Rough figures, taken from calculations and perturbed at random

zinc-blende GaP, Ru_int carrying total charge 0, unpaired electrons: 2
functional: approximate r2SCAN
migration barrier (in all three dimensions): 0.56 eV